formula  method  remark  result
amorphous Si19Sb5Se57Te19  ML-r2SCAN+D3  a learned potential made the glass  estimated Eg (without band tails) 1.6 eV
glassy Te76Si24  ML-hybrid DFT (HSE06)  a learned potential made the glass  estimated Eg (without band tails) 1.6 eV
glassy Al2O3-MgO (molar ratio 52.7:47.3)  ML-DFT (r2SCAN)  a learned potential made the glass  estimated electronic gap counting tail states 3.8 eV
glassy La0.61Te0.34Sc0.05O1.43N0.16  ML-DFT (r2SCAN)  a learned potential made the glass  estimated electronic gap counting tail states 2.8 eV